Machine-learning estimates, not calculations

With estimated r²SCAN+rVV10, we obtain for the PdGe(011) (Pnma)/BaMg2Sb2(10-11) (P-3m1) interface (remark: this method failed a lab check: work of separation) a work of separation of 1.04 J/m².

With estimated r²SCAN+rVV10, we obtain for the TiO(001) (C2/m)/RbYS2(10-14) (R-3m) interface (remark: this method failed a lab check: work of separation) a work of separation of 1.27 J/m².

Calculations on the AgGaS2(110) (I-42d)/Ca3VN3(001) (Cmcm) interface with estimated r²SCAN+rVV10 yield a work of separation of 1.55 J/m².

Calculations on the MoS2(0001) (R3m)/Ge(111) (Fd-3m) interface with estimated r²SCAN+rVV10 yield a work of separation of 0.45 J/m².